{"formula": "Ta4MoN4", "sg": "I4/m", "case": "(001) surface", "xc": "ML-RPBE", "ΔE_H (RPBE) [eV]": -0.25}
{"formula": "AgGa5S8", "sg": "F-43m", "xc": "ML-HSE06 with spin-orbit coupling", "predicted bandgap [eV]": 0.89}
{"formula": "junction between KNbO3 and K0.5Ag0.5TaO3 on KNbO3(001)", "xc": "an ML model of a dielectric-dependent hybrid + SOC", "remark": "this method failed a lab check", "CBO (K0.5Ag0.5TaO3 relative to KNbO3) [eV]": 0.74}
{"formula": "Ti host with Ba solute at T = 450 K", "xc": "ML-DFT (r2SCAN)", "Gibbs energy of GB segregation [eV]": -0.65}
{"formula": "Cu2Ta2O7", "sg": "P-1", "case": "(03-1) surface", "xc": "ML-DFT (r2SCAN)", "IP [eV]": 6.67}
{"formula": "CaMg2 on 4H-SiC(000-1)", "xc": "ML-r2SCAN with HSE06 band edges", "remark": "this method failed a lab check", "electron Schottky barrier [eV]": 2.13}
{"formula": "SrLaMg4", "sg": "F-43m", "xc": "ML-DFT (r2SCAN)", "predicted bandgap [eV]": 0.00}
{"formula": "junction between Si0.8125Ge0.1875 and In0.875Ga0.125As on GaAs(001)", "xc": "ML-HSE06 + SOC", "remark": "this method failed a lab check", "CBO (In0.875Ga0.125As relative to Si0.8125Ge0.1875) [eV]": -0.11}
{"formula": "amorphous Hf58Y42 oxide", "xc": "ML-r2SCAN+rVV10", "remark": "a learned potential made the glass", "E-modulus [GPa]": 133}
{"formula": "Y5MnPd2Ru3Pt", "sg": "P4/mmm", "xc": "ML-DFT (r2SCAN)", "predicted bandgap [eV]": 0.00}
{"formula": "Sc8RhCu2", "sg": "C2/m", "xc": "ML-DFT (r2SCAN)", "E_form [eV/atom]": -0.29}
{"formula": "melt-quenched amorphous Al0.61Mg0.39O1.31", "xc": "ML-r2SCAN with HSE06's shift", "remark": "a learned potential made the glass; this method failed a lab check", "predicted Tauc bandgap E_g [eV]": 4.97}
{"formula": "Ti4Ga5Sn", "sg": "P4/m", "xc": "ML-DFT (r2SCAN)", "plasma energy [eV]": 3.16}
{"formula": "IrSn2/c-BN(001) interface", "xc": "ML-DFT (r2SCAN)", "specific interface energy γ_i [J m⁻²]": 4.89}
{"formula": "GdOs2Si2", "sg": "R-3", "xc": "ML-DFT (r2SCAN)", "electrical resistivity at 300 K [μΩ cm]": 45.2}
{"formula": "ScFe6Al", "sg": "Cmmm", "xc": "ML-DFT (r2SCAN)", "elastic shear modulus [GPa]": 66}